Predictions of a model fitted to DFT (not calculations).

ML-r2SCAN+rVV10 with HSE06 band edges run on film of I4/mmm MoSi2(101) on P-3m1 Ge2As2Te5(0001) (remark: this method failed a lab check) finished: electron barrier height = 0.06 eV
ML-r2SCAN+rVV10 with HSE06 band edges run on Fd-3m HfMo2(100) on P4/nmm LaOF(001) (remark: this method failed a lab check) finished: electron barrier height = 2.48 eV
ML-r2SCAN+rVV10 with HSE06 band edges run on film of Fm-3m Cu(111) on Ia-3 Dy2O3(110) (remark: this method failed a lab check; 4f levels left out) finished: electron barrier height = 2.22 eV
ML-r2SCAN+rVV10 with HSE06 band edges run on film of Fd-3m LuIr2(111) on F-43m CdSe(110) (remark: this method failed a lab check) finished: electron barrier height = -0.25 eV
ML-r2SCAN+rVV10 with HSE06 band edges run on Fm-3m PtIn2(111) on Ia-3 Lu2O3(110) (remark: this method failed a lab check) finished: electron barrier height = 2.28 eV
ML-r2SCAN+rVV10 with HSE06 band edges run on film of I41md TaAs(103) on Pnma BaSi2O5(100) (remark: this method failed a lab check) finished: electron barrier height = 4.85 eV
ML-r2SCAN+rVV10 with HSE06 band edges run on film of Fm-3m ErAs(100) on I-42m Zr3GeO8(001) (remark: this method failed a lab check; 4f levels left out) finished: electron barrier height = 1.39 eV
ML-r2SCAN+rVV10 with HSE06 band edges run on P6/mmm YSi2(10-11) on R-3m MgCN2(11-20) (remark: this method failed a lab check) finished: electron barrier height = 2.27 eV
ML-r2SCAN+rVV10 with HSE06 band edges run on I4/mmm WSi2(101) on I-42m Ag2ZnSnS4(001) (remark: this method failed a lab check) finished: electron barrier height = 0.41 eV
ML-r2SCAN+rVV10 with HSE06 band edges run on film of P-62m Pd2Si(10-10) on Pnma BaCO3(100) (remark: this method failed a lab check) finished: electron barrier height = 2.83 eV
ML-r2SCAN+rVV10 with HSE06 band edges run on film of P-3m1 Sc2C(0001) on P-43n Ag3PO4(110) (remark: this method failed a lab check) finished: electron barrier height = 0.18 eV
ML-r2SCAN+rVV10 with HSE06 band edges run on film of Fm-3m ThSe(100) on F-43m InAs(110), coincidence cell 2 (remark: this method failed a lab check) finished: electron barrier height = -0.39 eV